Compound; Symmetry; Case; Functional; Remark; Result
Hf6WBi2; P-62m; (11-21) surface; ML-r²SCAN; -; surface energy 1.46 J/m2
BeO(11−20) with a Pd(001) overlayer; -; -; ML-r²SCAN+rVV10 with HSE06 band edges; -; electron barrier 5.65 eV
(NH4)2Mg3(HAsO4)4·8H2O; P-1; -; ML-HSE; -; estimated band gap 6.11 eV
4H-SiC covered by Zr0.7Mg0.3O1.7; -; -; ML-r²SCAN with hybrid band edges; "a learned potential made the glass; this method failed a lab check"; electron barrier 0.46 eV
tetragonal BaMo4O8(PO4)2; #121; promethium-for-barium substitution (Pm_Ba), under the most favorable growth conditions for the defect; ML-r²SCAN with HSE06 band edges; further charges may be stable; formation energy with Fermi level in mid gap 2.85 eV
tetragonal AgBi5Se8; #111; for T = 300 K; ML-r²SCAN+rVV10; -; isotopically pure lattice thermal conductivity 0.57 W/(m K)
B-terminated YB2(0001) with an Os(0001) overlayer; -; -; ML-r²SCAN+rVV10; this method failed a lab check; work of separation 5.70 J/m²
SrNbVO6; P21212; V on O's site; ML-r²SCAN with HSE06 band edges; further charges may be stable; transition level above valence band (0/-1) 3.55 eV
La8Ga2Al; Immm; -; ML-r²SCAN; -; formation energy -0.30 eV/atom
Mo(100)/1L-MoSSe (S side down) contact; -; -; ML-r²SCAN+rVV10 with HSE06 band edges; this method failed a lab check; electron barrier 0.71 eV
rhombohedral Co3RhAl3Si; #146; (41-50) surface plane; ML-r²SCAN; -; surface energy 2.19 J/m2
tetragonal Ru6Mg6ZnAlGe2Si2; #99; -; ML-GGA-PBEsol; -; shear modulus 74 GPa